LaAl0.75Sc0.25O3/AgTa0.5Sb0.5O3 heterojunction, pseudomorphic on SrTiO3(001)
functional: an ML model of a dielectric-dependent hybrid + SOC
remark: this method failed a lab check
valence band offset (LaAl0.75Sc0.25O3 relative to AgTa0.5Sb0.5O3): -0.40 eV

Ir2Sb2V3Zr [R-3m, no. 166]
functional: ML-r2SCAN+rVV10
formation enthalpy: -0.49 eV per atom

ML α-In2Se3 (tetrahedral In down) supported on PtTe2
functional: ML-r2SCAN+rVV10 with HSE06 band edges
remark: this method failed a lab check
electron Schottky barrier: 0.39 eV

W(110) on Zr-ended ZrB2(0001) (aluminium diboride structure)
functional: ML-r2SCAN+rVV10
remark: this method failed a lab check
ideal work of separation (W_sep): 5.08 J/m²

cesium cadmium bromide (CsCdBr3) [P-4m2, no. 115]
functional: ML-HSE06
estimated E_gap: 3.54 eV

Ge2Os3S2Si [P-4n2, no. 118], temperature: 300
functional: ML-r2SCAN
isotope-pure κph at T = 300 K, averaged over directions (BTE, r2SCAN): 4.8 W/mK

B2Na2O5Zn [C2/c, no. 15], for T = 300 K
functional: ML-r2SCAN
isotope-pure lattice thermal conductivity (LTC): 1.90 W/mK

AuB8Co8PtSi8 [C2/m, no. 12]
functional: ML-r2SCAN
formation enthalpy: -0.23 eV per atom

Ga4O7Sn [Pmn21, no. 31], In substitutional on Sn (InSn)
functional: ML-HSE06
remark: further charges may be stable
charge-state transition level (0/1-) referenced to the VBM: 2.16 eV

manganese (Mn) [I-43m, no. 217], gallium dissolved at low concentration
functional: ML-r2SCAN
dissolution energy from the elemental solute: -0.76 eV

interface between Al3Sc(111) and LiCl(110)
functional: ML-r2SCAN+rVV10
remark: this method failed a lab check
ideal work of separation (W_sep): 0.45 J/m²

film of amorphous Hf0.8Ga0.2O1.9 on Ge7Sn
functional: ML-r2SCAN with hybrid band edges
remark: a learned potential made the glass; this method failed a lab check
conduction-edge offset (Hf0.8Ga0.2O1.9 relative to Ge7Sn): 2.87 eV